Machine-learning estimates for known or invented materials (not simulated directly):

When a (110) slab of ordered InSb₀.₅P₀.₅ (I4̄2d, tetragonal) (from the bulk band edges) is calculated with ML-HSE, the VBM depth below vacuum is 5.13 eV.